Surrogate-model predictions

surrogate r2SCAN+rVV10 predicts that Pm-3m LuMg(110) on P3221 SiO2(10-10) (remark: this method failed a lab check: work of separation) has a work of separation of 3.64 J/m². surrogate r2SCAN+rVV10 predicts that monoclinic PbTi<sub>3</sub>O<sub>7</sub>(001) covered by bcc tungsten(111) (remark: this method failed a lab check: work of separation) has a work of separation of 2.49 J/m². surrogate r2SCAN+rVV10 gives CrB-type nickel monoboride (010) covered by bcc lithium(110) a work of separation of 2.4 J/m². surrogate r2SCAN+rVV10 gives cubic TbHg(110) covered by bcc chromium(111) a work of separation of 2.87 J/m². surrogate r2SCAN+rVV10 predicts that hexagonal YCu<sub>5</sub>(0001) covered by fcc platinum(100) has a work of separation of 5.1 J/m². surrogate r2SCAN+rVV10 predicts that spinel cobalt(II,III) oxide (100) covered by cubic ScPt<sub>3</sub>(100) (remark: this method failed a lab check: work of separation) has a work of separation of 3.68 J/m². surrogate r2SCAN+rVV10 gives trigonal Mg<sub>4</sub>Ta<sub>2</sub>O<sub>9</sub>(0001) covered by hexagonal niobium diboride (0001) (remark: this method failed a lab check: work of separation) a work of separation of 2.75 J/m². surrogate r2SCAN+rVV10 gives tetragonal Ba<sub>2</sub>HfS<sub>4</sub>(110) covered by orthorhombic Pd<sub>3</sub>S(111) (remark: this method failed a lab check: work of separation) a work of separation of 1.4 J/m². surrogate r2SCAN+rVV10 predicts that tetragonal PaAs<sub>2</sub>(001) covered by fcc nickel(100) has a work of separation of 3.21 J/m². surrogate r2SCAN+rVV10 gives MoSi2-type OsAl<sub>2</sub>(101) covered by trigonal tantalum hemicarbide (10-10) (remark: this method failed a lab check: work of separation) a work of separation of 4.5 J/m². surrogate r2SCAN+rVV10 gives cubic cesium hexafluorogermanate (110) covered by rhombohedral KPrO<sub>2</sub>(0001) a work of separation of 0.35 J/m². surrogate r2SCAN+rVV10 predicts that cubic scandium monoselenide (100) covered by hexagonal magnesium(0001) has a work of separation of 0.76 J/m².